Estimated by a model fitted to DFT

monoclinic HfO2, first-neighbour pair formed by substitutional La on the Hf site and one Se atom in place of a host O atom; ML-predicted HSE06 (remark: shallow levels aren't counted); E_C − ε(+7/+5) 5.41 eV
diamond (C), S on C's site next to interstitial Cu; ML-HSE06 (remark: shallow levels aren't counted); transition level below conduction band (+2/+1) 4.56 eV